Surrogate-model predictions for possibly hypothetical materials (not first-principles results):

- Cd4 S3 Se1 (C2, monoclinic): ML-DFT-HSE06 predicted E_gap 1.96 eV
- Bi4As2Se3 (C2/m): ML-optB86b-vdW formation energy per atom -0.18 eV/atom